compound & space group & functional & remark & result \\
\hline
ZnSrS$_{2}$ & No. 186 & ML-r²SCAN & - & hole mass 1.04 m_e \\
a-(Al$_{2}$O$_{3}$)$_{0.658}$(La$_{2}$O$_{3}$)$_{0.144}$(MgO)$_{0.144}$(SiO$_{2}$)$_{0.054}$ & - & ML-HSE & a learned potential made the glass & estimated gap with tail states 5.27 eV \\
GaSm$_{3}$C$_{3}$ & No. 87 & ML-r2SCAN+D4 & 4f levels left out & estimated band gap 0.00 eV \\
Sm-Pt-Ga compound Sm$_2$PtGa$_{12}$ & P4/nbm, no. 125 & ML-r²SCAN & - & plasma frequency 3.90 eV \\
MnSr$_{3}$O$_{6}$ & No. 14 & ML-r²SCAN & - & energy of formation -2.41 eV per atom \\
NiLi$_{3}$O$_{3}$(001) surface & No. 136 & ML-r2SCAN+rVV10 & - & ionization potential 4.46 eV \\
MgNaSCl & No. 127 & ML-r²SCAN & - & bulk modulus 44.0 GPa \\
Au$_{4}$Ni$_{2}$ZnCa$_{2}$ & No. 5 & ML-HSE & - & estimated band gap 0.00 eV \\